# Estimates from a network trained on simulations for possibly hypothetical materials (not calculations)

Q: What does ML-r²SCAN+rVV10 give for Be3ZnO4(210) [Pm-3m]?
A: The surface energy is 1.18 J m-2.

Q: What does ML-r2SCAN give for a-Si0.55K0.25Ge0.2Ox (remark: a learned potential made the glass)?
A: The dielectric constant κ (static) is 5.62.

Task: estimate the ML-r²SCAN with HSE06 band edges result for Ga on Ti's site in Sr4Zr3TiO12 [P-1] (remark: further charges may be stable).
Answer: trap level E_t − E_v (-1/0) 0.91 eV

Task: estimate the ML-RPBE result for CoAl(110) [Pm-3m].
Answer: hydrogen adsorption energy calculated with the RPBE functional -0.55 eV

Task: estimate the ML-r²SCAN+rVV10 result for C6H8BaO10Se2 [P-1].
Answer: hole effective mass 8.1 mₑ

Q: What does ML-PBEsol give for Ti2IrGa [Cmmm]?
A: The elastic shear modulus is 79 GPa.

Task: estimate the ML-r2SCAN result for TiFe6Al [P4/mmm].
Answer: plasma frequency 3.85 eV

Task: estimate the ML-r²SCAN with HSE06 band edges result for a Mn-for-Ir substitution in BiGaIr2S6 [P21/m] (remark: further charges may be stable).
Answer: trap level E_t − E_v (-1/0) 0.52 eV

Q: What does ML-r²SCAN+rVV10 give for a-B0.236C0.764:H (28 at.% H, density 1.626 g/cm³) (remark: a learned potential made the glass)?
A: The formation energy is 0.23 eV/atom.

Q: What does ML-r2SCAN give for Ga6Ru2In(100) [Immm]?
A: The electron work function is 4.34 eV.

Task: estimate the ML-HSE06 + spin-orbit coupling result for In0.6875Ga0.3125As/AlP0.75Sb0.25 on In0.75Al0.25P(001) (remark: this method failed a lab check).
Answer: CBM of AlP0.75Sb0.25 relative to In0.6875Ga0.3125As 0.46 eV

Task: estimate the ML-r²SCAN+rVV10 with HSE06 band edges result for the cubic Ca3SnO(100)/orthorhombic Ta3I7(110) interface.
Answer: VBM of Ca3SnO relative to Ta3I7 1.30 eV